Machine-learning estimates, not calculations

[estimated r2SCAN+rVV10] Pnma PdSi(011) on P4/nmm SmSF(001) (remark: this method failed a lab check: work of separation): work of separation = 0.94 J/m2
[estimated r2SCAN+rVV10] face-centered cubic Pb (110) on top of sillenite-type Bi₁₂SiO₂₀ (100) (remark: this method failed a lab check: work of separation): work of separation = 0.76 J/m2
[estimated r2SCAN+rVV10] α-Co₂Si (101) on top of tetragonal V₃B₂ (201): work of separation = 5.29 J/m2
[estimated r2SCAN+rVV10] In (101)–MoN-ended MoN (112̄0) interface (remark: this method has passed no lab check, and failed one on pairs that react): work of separation = 2.03 J/m2
[estimated r2SCAN+rVV10] TiSi₂ (111) (Fddd) on top of orthorhombic Mg₂SiO₄ (100) (remark: this method failed a lab check: work of separation): work of separation = 0.77 J/m2
[estimated r2SCAN+rVV10] hexagonal close-packed Os (101̄1) on top of delafossite PtCoO₂ (0001): work of separation = 6.69 J/m2
[estimated r2SCAN+rVV10] Fm-3m LaTe(100) on Fm-3m NaF(100) (remark: this method failed a lab check: work of separation): work of separation = 0.49 J/m2
[estimated r2SCAN+rVV10] Zn(0001) on C-ended Ti3AlC(111) (antiperovskite structure) (remark: this method has passed no lab check, and failed one on pairs that react): work of separation = 2.16 J/m2
[estimated r2SCAN+rVV10] I4/mcm Co2B(110) on P-3m1 CaMg2N2(10-11) (remark: this method failed a lab check: work of separation): work of separation = 2.07 J/m2
[estimated r2SCAN+rVV10] anti-ThCr2Si2-type Gd₂BiO₂ (001) on top of orthorhombic Ni₂Si (001): work of separation = 2.83 J/m2
[estimated r2SCAN+rVV10] cubic NiAl (110) on top of orthorhombic ZrTe₅ (010): work of separation = 0.7 J/m2
[estimated r2SCAN+rVV10] P4/mmm PdHg(111) on Fm-3m LaN(100) (remark: this method failed a lab check: work of separation): work of separation = 1.87 J/m2
[estimated r2SCAN+rVV10] hexagonal SrAgP (0001) on top of high-temperature hexagonal BaAl₂O₄ (0001): work of separation = 1.59 J/m2
[estimated r2SCAN+rVV10] β-Co (110) on top of ε-Cu₁₅Si₄ (110): work of separation = 3.96 J/m2
[estimated r2SCAN+rVV10] orthorhombic TiSi (110) on top of cubic Ir₃Ge₇ (110): work of separation = 2.6 J/m2
[estimated r2SCAN+rVV10] tetragonal FePt (101) on top of hexagonal Tm (0001): work of separation = 4 J/m2
[estimated r2SCAN+rVV10] P-6m2 TaN(10-11) on I-42d AgInS2(110) (remark: this method failed a lab check: work of separation): work of separation = 2.97 J/m2
[estimated r2SCAN+rVV10] B2 HoHg (110) on top of tetragonal LaCuOSe (100) (remark: this method failed a lab check: work of separation): work of separation = 1.69 J/m2
[estimated r2SCAN+rVV10] Fm-3m NbC(100) on P63/mmc AuSn(0001): work of separation = 1.64 J/m2
[estimated r2SCAN+rVV10] MgCu2-type ZrW₂ (110) on top of hexagonal K₃Bi (0001) (remark: this method failed a lab check: work of separation): work of separation = 1.19 J/m2
[estimated r2SCAN+rVV10] P42/mnm IrO2(100) on Pbam Bi2Al4O9(010) (remark: this method failed a lab check: work of separation): work of separation = 1.04 J/m2
[estimated r2SCAN+rVV10] cubic ScSb (100) on top of tetragonal LaOCl (001) (remark: this method failed a lab check: work of separation): work of separation = 0.82 J/m2
[estimated r2SCAN+rVV10] P6222 NbSi2(0001) on R-3m KLaS2(0001) (remark: this method failed a lab check: work of separation): work of separation = 0.3 J/m2
[estimated r2SCAN+rVV10] cubic SiGe (110) on top of ilmenite-type CaSnO₃ (101̄4): work of separation = 2.14 J/m2